At the ML-r2SCAN meta-GGA level, WIr3 deposited on diamond(001) shows an interface energy of 4.55 J/m2.
At the ML-r2SCAN meta-GGA level, Mo2N deposited on ZnS(001) shows an interface energy of 1.12 J/m2.
At the ML-r2SCAN meta-GGA level, Y3Ge5 deposited on BP(001) shows an interface energy of 0.52 J/m2.
According to ML-r2SCAN meta-GGA, Ni3B on O-terminated diamond(001) has an interface energy of -0.82 J/m2.